To the reader: each result here is what a machine-learned model estimates the named functional would give, not a calculation or measurement. Some random noise has been added.

For one Cr atom in an interstitial position located at the Si(001)/Si<sub>x</sub>Ge<sub>1−x</sub>O<sub>2</sub> (x = 0.9) boundary (remark: an idealized interface; a learned potential made the glass), we find the estimated r2SCAN segregation energy (minimum dopant energy over interface sites minus its energy within the semiconductor) to be about 0.2 eV.
Modelling a substitutional Te atom at the boundary between Si(001) and a film of Al<sub>2</sub>Hf<sub>2</sub>O<sub>7</sub> (remark: an idealized interface; a learned potential made the glass) with estimated r2SCAN, one finds that the interface segregation energy (lowest-energy interface site minus semiconductor bulk site) is -1.08 eV.
Estimated r2SCAN | the Ti interstitial at the junction of Pd (fcc) and Si(001) (remark: an idealized interface) | interfacial segregation energy | -1.7 eV
If estimated r2SCAN is used for one N atom in an interstitial position where Al<sub>0.6</sub>Si<sub>0.4</sub>O<sub>1.7</sub> meets Si(001) (remark: an idealized interface; a learned potential made the glass), the resulting segregation energy (energy change on moving the dopant from inside the semiconductor to its most stable interface site) is about -1.29 eV.
The estimated r2SCAN value of the dopant segregation energy (best interface site relative to the semiconductor interior, negative if the interface is preferred) for the Ti_i defect at the boundary between Si(001) and a film of Sc<sub>0.9</sub>Al<sub>0.1</sub>O<sub>1.5</sub> (remark: an idealized interface; a learned potential made the glass) is -2.9 eV.
If you need the best-site segregation energy (interface minus semiconductor interior) for the Ti_i defect at the Re (hcp)/Si(111) interface (remark: an idealized interface), estimated r2SCAN gives -1.1 eV.
According to estimated r2SCAN, the dopant segregation energy for an interface between VGe<sub>2</sub> (CrSi2 type) and Si(001) containing Mg at a site normally held by Si (remark: an idealized interface) equals -2.84 eV.
In this work, the segregation energy per atom (most stable interface position minus a position inside the semiconductor) for an interstitial S atom at the interface of Si(110) with an overlayer of VGe<sub>2</sub> (CrSi2 type) (remark: an idealized interface) at the estimated r2SCAN level is -2.9 eV.
We report the estimated r2SCAN segregation energy for Ti<sub>2</sub>In<sub>5</sub> on Si(111) with the Co interstitial at the interface (remark: an idealized interface) as -1.7 eV.
Property: segregation energy (energy change on moving the dopant from inside the semiconductor to its most stable interface site); system: an interface between In (body-centred tetragonal) and Si(110) containing an interstitial N atom (remark: an idealized interface); estimated r2SCAN value: -1.43 eV.
In the case of the Pt_i defect placed at the Ru<sub>2</sub>Si-on-Ge(110) interface (remark: an idealized interface), the segregation energy (dopant energy at the best interface site minus that inside the semiconductor) from estimated r2SCAN is -2.1 eV.
Q: What is the estimated r2SCAN dopant segregation energy for the Cl interstitial at the interface that Si(001) forms with Lu<sub>0.8</sub>Ti<sub>0.2</sub>O<sub>1.6</sub> (remark: an idealized interface; a learned potential made the glass)? A: -4.2 eV.
We consider one In atom in place of a host Si atom sitting between the Y<sub>3</sub>Au<sub>2</sub> film and the Si(001) surface (remark: an idealized interface), for which the estimated r2SCAN interface segregation energy is -1.5 eV.
Within the estimated r2SCAN approximation, the segregation energy (minimum dopant energy over interface sites minus its energy within the semiconductor) for the Se_Si substitutional defect placed at the Ni<sub>5</sub>Ga<sub>3</sub>-on-Si(001) interface (remark: an idealized interface) takes the value -1.2 eV.
The table lists the estimated r2SCAN dopant segregation energy for Zn at a site normally held by Si at the junction of Ni<sub>2</sub>B and Si(111) (remark: an idealized interface) as -1.34 eV.
The entry for an interface between TaGe<sub>2</sub> and Ge(110) containing the W_i defect (remark: an idealized interface) records the estimated r2SCAN segregation energy (negative when the best interface site is more stable than a site inside the semiconductor) as about -3.3 eV.
Applied to the Hf<sub>3</sub>Rh<sub>5</sub>/Ge(001) interface with substitutional C on the Ge site (remark: an idealized interface), estimated r2SCAN gives the interfacial dopant segregation energy as -0.9 eV.
